Q: What does ML-DFT-r2SCAN give for the Ga2Rh3Sn (11-2) surface (space group No. 12)?
A: The WF is 4.73 eV.

Task: estimate the ML-r2SCAN+rVV10 result for a two-layer PdTe slab (remark: this method failed a lab check).
Answer: W_sep 0.761 J/m2